Q: What does ML-HSE06 with spin–orbit coupling give for a Zn0.5625Cd0.4375Se/MgSe0.75Te0.25 heterostructure, pseudomorphic on InP(001) (remark: this method failed a lab check)?
A: The valence band offset (Zn0.5625Cd0.4375Se relative to MgSe0.75Te0.25) is 0.14 eV.

Task: estimate the ML-HSE06 with spin–orbit coupling result for In0.1875Al0.75Ga0.0625N/In0.1875Al0.25Ga0.5625N on Al0.125Ga0.875N(0001) (remark: this method failed a lab check).
Answer: valence band offset (In0.1875Al0.75Ga0.0625N relative to In0.1875Al0.25Ga0.5625N) -0.34 eV

Task: estimate the ML-HSE06 with spin–orbit coupling result for an In0.1875Ga0.8125P/Al0.3125Ga0.6875As heterostructure, pseudomorphic on GaAs(001) (remark: this method failed a lab check).
Answer: valence band offset (In0.1875Ga0.8125P relative to Al0.3125Ga0.6875As) -0.18 eV

Task: estimate the ML-HSE06 with spin–orbit coupling result for an In0.625Al0.375As0.6875P0.3125/Al0.625Ga0.375As0.625P0.375 heterostructure, pseudomorphic on GaAs(001) (remark: this method failed a lab check).
Answer: valence band offset (In0.625Al0.375As0.6875P0.3125 relative to Al0.625Ga0.375As0.625P0.375) 0.31 eV

Task: estimate the ML-HSE06 with spin–orbit coupling result for an In0.0625Al0.9375P/In0.125Al0.75Ga0.125P0.8125Sb0.1875 heterostructure, pseudomorphic on GaSb(110) (remark: this method failed a lab check).
Answer: valence band offset (In0.0625Al0.9375P relative to In0.125Al0.75Ga0.125P0.8125Sb0.1875) -0.33 eV

Q: What does ML-HSE06 with spin–orbit coupling give for an In0.75Al0.25As0.3125P0.125Sb0.5625/Zn0.1875Cd0.8125Se heterostructure, pseudomorphic on Zn0.125Cd0.875Te(001) (remark: this method failed a lab check)?
A: The valence band offset (In0.75Al0.25As0.3125P0.125Sb0.5625 relative to Zn0.1875Cd0.8125Se) is 0.88 eV.

Q: What does ML-HSE06 with spin–orbit coupling give for a CdSe/Al0.5Ga0.5As0.25Sb0.75 heterostructure, pseudomorphic on GaAs(001) (remark: this method failed a lab check)?
A: The valence band offset (CdSe relative to Al0.5Ga0.5As0.25Sb0.75) is -1.33 eV.

Task: estimate the ML-HSE06 with spin–orbit coupling result for an In0.8125Ga0.1875As0.6875P0.3125/AlAs0.3125Sb0.6875 heterostructure, pseudomorphic on GaSb(001) (remark: this method failed a lab check).
Answer: valence band offset (In0.8125Ga0.1875As0.6875P0.3125 relative to AlAs0.3125Sb0.6875) -0.07 eV